Estimates, from a fitted model

Columns: ML-estimated thermal conductivity [W/(m K)]; ML-estimated melting point T_m [kelvin]; ML-estimated Debye temperature Θ_D [kelvin]; ML-estimated bulk modulus [gigapascals]
Ta2CoPdSe7 | 2.4 1358 200 41
Y3NbS7 | 1.0 1751 340 70
AgYS2 | 1.2 1456 240 61
La4Rh2Se9 | 1.0 1669 250 79
Zn0.84Be0.04Mg0.102Fe0.018Se [No. 216] | 3.8 1540 270 64
GaP3 | 5.8 1039 370 66
KCdSb | 1.6 1027 180 25
Ba0.2Sr0.8SnO3 | 3.2 2074 520 170